Values estimated by a neural network for known or invented materials (not first-principles results)

amorphous S91Sn9 by ML-r²SCAN+rVV10 (remark: a learned potential made the glass) => volumetric mass density 2.4 g/cm^3